Estimates, from a fitted model

Table. ML-estimated band gap [eV].
CuAl$_2$TeS$_{0.8}$Se$_{1.2}$: 2.21
Ag3 Cl1 S1: 1.23
Ca2 Gd1 In1 Te5: 1.37
Ag2 Be1 Ge1 S4: 2.89
Ag9 Bi4 O12 Rb4: 2.23
Cu2.05Mn0.98Sn0.594Ge0.396Se4: 1.28
Br1 Cl1 In2 O2: 3.55
Co$_{0.96}$Mn$_{0.04}$Sb$_2$O$_6$: 1.86